Approximate values from a learned model for possibly hypothetical materials (not simulated directly):

Formula, Space group, Functional, ħω_p [eV]
Ti5CoSb2, I4/mcm, ML-DFT (r2SCAN), 2.20